# A fitted model's guesses for known or invented materials (not simulated directly)

When the Bi₂NiZrO₆ (1 0 2̄) surface [Pm] is calculated with ML-r²SCAN+U, the E_surf is 0.8 J/m^2.
We ran ML-r²SCAN on the Th₃Ni₇B₂ (101̄0) surface [P6₃/mmc] and found that its E_surf is 1.7 J/m^2.
When the TbHg₂ (101̄1) surface [P6/mmm] is calculated with ML-r²SCAN, the E_surf is 0.8 J/m^2.
When the RbK₂Tl₃Br₆ (0 0 1) surface [C2/m] is calculated with ML-r²SCAN+rVV10, the E_surf is 0.2 J/m^2.